Estimated by a model fitted to DFT

When oxygen-site arsenic adjacent to aluminum-site zinc (AsO–ZnAl) in α-Al2O3 in R-3c is calculated with ML-estimated HSE06, the binding energy of the complex for As_O⁴⁺ + Zn_Al⁺ ⇌ (As_O-Zn_Al)⁵⁺ (> 0 is attractive) is 2.87 eV. When gallium-site niobium adjacent to the hydrogen interstitial (Nb_Ga–H_i) in monoclinic Ga2O3 is calculated with ML-HSE06 (remark: shallow levels aren't counted), the (2+/+) level relative to the valence band maximum is 3.11 eV. When silicon-site fluorine adjacent to the beryllium interstitial (F_Si–Be_i) in 4H-SiC is calculated with ML-HSE06, the binding energy of the complex for EF at the CBM (> 0 is attractive) is 3.87 eV. When Si on N's site next to Sn on Si's site in β-Si3N4 in P63/m is calculated with estimated HSE06, the binding energy of the complex for Si_N⁻ + Sn_Si⁰ ⇌ (Si_N-Sn_Si)⁻ (> 0 is attractive) is 1.93 eV. When tungsten-site magnesium adjacent to tungsten-site antimony (MgW–SbW) in tungstenite (WS2) in P63/mmc is calculated with ML-HSE06, the binding energy of the complex for Mg_W³⁻ + Sb_W⁻ ⇌ (Mg_W-Sb_W)⁴⁻ (> 0 is attractive) is -1.27 eV. We ran estimated r2SCAN on zirconium diffusing interstitially in diamond-cubic Si (+1 charge state) and found that its migration barrier is 2.36 eV. When Mg on Al's site next to P on N's site in wurtzite AlN in P63mc is calculated with ML-predicted HSE06, the binding energy of the complex for Mg_Al⁻ + P_N⁺ ⇌ (Mg_Al-P_N)⁰ (> 0 is attractive) is 0.88 eV. We ran ML-predicted HSE06 on hafnium-site silver adjacent to hafnium-site barium (AgHf–BaHf) in monoclinic HfO2 (remark: shallow levels aren't counted) and found that its (3-/4-) level relative to the valence band maximum is 2.63 eV. When iron diffusing interstitially in rutile GeO2 (neutral) is calculated with surrogate HSE06, the migration barrier is 0.43 eV. We ran ML-HSE06 on zirconium-site iron adjacent to the iron interstitial (Fe_Zr–Fe_i) in monoclinic ZrO2 (remark: shallow levels aren't counted) and found that its (0/-) level relative to the valence band maximum is 3.19 eV. When migration of the Re_Ga–v_Ga pair in zincblende GaAs (+1 charge state) is calculated with surrogate r2SCAN, the migration barrier is 2.34 eV. We ran ML-estimated HSE06 on zirconium-site beryllium adjacent to hafnium-site tungsten (BeZr–WHf) in HfZrO4 in Pc (ordered alloy phase) (remark: shallow levels aren't counted) and found that its (2+/+) level relative to the valence band maximum is 0.97 eV.